Estimated by a model fitted to DFT

- KH(110) grown on trigonal Si$_{3}$N$_{4}$(10-10): surrogate r²SCAN+rVV10 work of separation W$_{sep}$ 1.99 J/m²
- Pm-3m TmTl(111) on P6/mmm SrPd5(10-10): surrogate r²SCAN+rVV10 work of separation W$_{sep}$ 3.75 J/m²
- ZrTe$_{2}$(0001) grown on PrMg(110): surrogate r²SCAN+rVV10 work of separation W$_{sep}$ 1.38 J/m²
- interface between Hf(0001) and orthorhombic perovskite-type SrSnO$_{3}$(001): surrogate r²SCAN+rVV10 (remark: this method failed a lab check: a work of adhesion's change between two substrates) work of separation W$_{sep}$ 4.68 J/m²
- TaN(10-10) [P-6m2] grown on XeF$_{2}$(101): surrogate r²SCAN+rVV10 (remark: this method failed a lab check: work of separation) work of separation W$_{sep}$ 1.4 J/m²
- Co$_{2}$FeAl(100) grown on TaAs(001): surrogate r²SCAN+rVV10 work of separation W$_{sep}$ 4.82 J/m²
- P-3m1 Ni2In3(0001) on Pnma LaYO3(110): surrogate r²SCAN+rVV10 (remark: this method failed a lab check: work of separation) work of separation W$_{sep}$ 0.96 J/m²
- Cmcm YGe(001) on Cmcm ZrTe5(010): surrogate r²SCAN+rVV10 work of separation W$_{sep}$ 0.92 J/m²
- HoMg(100) grown on Ir$_{3}$Si$_{4}$(100): surrogate r²SCAN+rVV10 work of separation W$_{sep}$ 3.87 J/m²
- Si(100) grown on ThOTe(001): surrogate r²SCAN+rVV10 work of separation W$_{sep}$ 0.86 J/m²
- TaTe$_{4}$(110) grown on Rh(110): surrogate r²SCAN+rVV10 work of separation W$_{sep}$ 2.47 J/m²
- Fm-3m ThSe(100) on P41212 Ti5Si4(001): surrogate r²SCAN+rVV10 work of separation W$_{sep}$ 2.04 J/m²
- Ag(111) grown on SrZn$_{2}$As$_{2}$(10-11): surrogate r²SCAN+rVV10 (remark: this method failed a lab check: work of separation) work of separation W$_{sep}$ 1.02 J/m²
- Hf(0001) on AlF3(10−10) (rhombohedral trifluoride structure): surrogate r²SCAN+rVV10 (remark: this method failed a lab check: a work of adhesion's change between two substrates) work of separation W$_{sep}$ 1.71 J/m²
- TaO$_{2}$(100) grown on TiAl$_{3}$(101): surrogate r²SCAN+rVV10 work of separation W$_{sep}$ 2.05 J/m²
- Zr$_{3}$AlN(010) grown on NbAs$_{2}$(001): surrogate r²SCAN+rVV10 work of separation W$_{sep}$ 5.3 J/m²
- Ti(10-10) grown on MgH$_{2}$(110): surrogate r²SCAN+rVV10 (remark: this method failed a lab check: work of separation) work of separation W$_{sep}$ 2.52 J/m²
- MgPd(110) grown on α-W(111): surrogate r²SCAN+rVV10 work of separation W$_{sep}$ 3.15 J/m²
- RuO$_{2}$(110) grown on Zn$_{3}$Mo$_{2}$O$_{9}$(101): surrogate r²SCAN+rVV10 (remark: this method failed a lab check: work of separation) work of separation W$_{sep}$ 1.15 J/m²
- ZrSe$_{3}$(001) grown on Bi$_{2}$Te$_{2}$S(0001): surrogate r²SCAN+rVV10 work of separation W$_{sep}$ 0.31 J/m²
- MgBr$_{2}$(0001) grown on RbTmO$_{2}$(10-14): surrogate r²SCAN+rVV10 work of separation W$_{sep}$ 0.28 J/m²
- Fm-3m Cu(110) on I4/mmm Ba2HfS4(110): surrogate r²SCAN+rVV10 (remark: this method failed a lab check: work of separation) work of separation W$_{sep}$ 1.27 J/m²
- interface between Sb(0001) and paratellurite-type TeO$_{2}$(101): surrogate r²SCAN+rVV10 (remark: this method failed a lab check: a work of adhesion's change between two substrates) work of separation W$_{sep}$ 0.24 J/m²
- NbC(100) grown on Cu$_{15}$Si$_{4}$(100): surrogate r²SCAN+rVV10 work of separation W$_{sep}$ 2.31 J/m²
- NbC(100) grown on Cu(111): surrogate r²SCAN+rVV10 work of separation W$_{sep}$ 2.31 J/m²
- BaNbO$_{3}$(100) grown on AlAs(100): surrogate r²SCAN+rVV10 (remark: this method failed a lab check: work of separation) work of separation W$_{sep}$ 1.9 J/m²
- Ru$_{2}$Si(010) grown on TiO$_{2}$(101) [I4$_{1}$/amd]: surrogate r²SCAN+rVV10 (remark: this method failed a lab check: work of separation) work of separation W$_{sep}$ 1.16 J/m²
- Hf$_{2}$Ge(211) grown on SrMg$_{2}$N$_{2}$(0001): surrogate r²SCAN+rVV10 (remark: this method failed a lab check: work of separation) work of separation W$_{sep}$ 1.62 J/m²
- HfN(100) grown on Mo$_{2}$B(101): surrogate r²SCAN+rVV10 work of separation W$_{sep}$ 3.46 J/m²
- Cu$_{2}$SnTe$_{3}$(101) grown on Pt(111): surrogate r²SCAN+rVV10 work of separation W$_{sep}$ 2.27 J/m²
- AlB2-type YSi$_{2}$(10-11) grown on LaNbO$_{4}$(010): surrogate r²SCAN+rVV10 (remark: this method failed a lab check: work of separation) work of separation W$_{sep}$ 0.9 J/m²
- Cmmm Ta5B6(010) on Pm-3m BaZrO3(100): surrogate r²SCAN+rVV10 (remark: this method failed a lab check: work of separation) work of separation W$_{sep}$ 1.56 J/m²